Rh2CuGa in Fm-3m, neutral Ga vacancy, Ga-rich
functional: ML-r²SCAN+rVV10
E_f: 3.95 eV

ZrCo2B2 in P21/m
functional: ML-DFT (r2SCAN)
bulk modulus B: 239 GPa

orthorhombic Nb4TaB6 in Cmmm
functional: ML-r²SCAN, quasi-harmonic to first order
direction-averaged linear expansion coefficient αL(300 K) computed with the r2SCAN functional: 5.1 10⁻⁶/K

La2SGe2 in C2/m, (001) surface
functional: ML-DFT (r2SCAN)
electron work function: 3.45 eV

monoclinic Cd2RbCs3Cl9 in Cm
functional: ML-DFT (r2SCAN)
unscreened plasma frequency: 0.92 eV

GaSb(110)/AlAsO4(10-12), coincidence cell 4
functional: ML-r²SCAN+rVV10 with HSE06 band edges
VBO (film − the substrate): 4.39 eV

Nb3Sb–Al2O3 interface
functional: ML-DFT (r2SCAN)
remark: a learned potential made the glass
unrelaxed work of adhesion: 0.82 J m⁻²

orthorhombic In2NbKO6 in Pca21
functional: ML-DFT (r2SCAN)
static relative permittivity: 15.6

InBi2TeSe4S7Cl3 in Cmm2, (010) surface, from the bulk band edges
functional: ML-hybrid DFT (HSE06)
ionization potential: 6.69 eV

Ag3AsS4(010)/Mo2N(101) junction
functional: ML-r²SCAN+rVV10
remark: this method failed a lab check
interfacial work of separation: 3.42 J m⁻²

monoclinic Al2ZnSr2 (40-3) surface in C2/m
functional: ML-DFT (r2SCAN)
electron work function: 2.98 eV

In0.25Ga0.75N/Al0.1875Ga0.8125N on In0.3125Al0.6875N(0001)
functional: ML-HSE06 + SOC
remark: this method failed a lab check
VBO (first layer − the second layer): 0.28 eV

interface between Na(110) and CdF2(111) (fluorite type)
functional: ML-r²SCAN+rVV10 with HSE06 band edges
Schottky barrier to the conduction band: -0.21 eV

rhombohedral GaSiPd in R-3m
functional: ML-r²SCAN+D4
ΔHf: -0.31 eV per atom

cubic Cu3BaO4 in Pm-3n, at 300 kelvin
functional: ML-DFT (r2SCAN)
monoisotopic lattice thermal conductivity: 9.4 W/m-K

P4/nmm ZrS(001) on Cmcm Ta3N5(001)
functional: ML-r²SCAN+rVV10 with HSE06 band edges
remark: this method failed a lab check
Schottky barrier to the conduction band: 0.21 eV

tetragonal BeAg2SiS4 in I-4, N_i defect
functional: an ML model of the study of a defect (r²SCAN, against HSE06's band edges)
remark: further charges may be stable
defect formation enthalpy at mid-gap EF under the growth conditions most favourable to the defect: 3.31 eV

orthorhombic TiY2O5 in Pnma, F_O defect, in the growth regime where the defect forms most readily
functional: ML-r²SCAN with HSE06 band edges
remark: further charges may be stable
energy of defect formation with the Fermi level at the gap centre: -1.20 eV

orthorhombic InLi5S4 in Pmmn
functional: ML-r²SCAN+rVV10
me*: 0.46 m₀

rhombohedral Pr3N (10-14) surface in R-3c
functional: ML-RPBE
E_ads(N) from RPBE: -2.06 eV

amorphous silicon niobium oxide (Nb/(Si+Nb) = 0.1)
functional: ML-r²SCAN with HSE06's shift
remark: a learned potential made the glass; this method failed a lab check
estimated optical band gap (Tauc): 5.30 eV

monoclinic NiPt2O6As in C2/c
functional: ML-r²SCAN+U
estimated band gap: 0.06 eV

MgB2(10-11)/GeSe(100) junction
functional: ML-r²SCAN+rVV10
remark: this method failed a lab check
interfacial work of separation: 1.10 J m⁻²

Te(10-10)/PrH2(111) junction
functional: ML-r²SCAN+rVV10
remark: this method failed a lab check
interfacial work of separation: 1.44 J m⁻²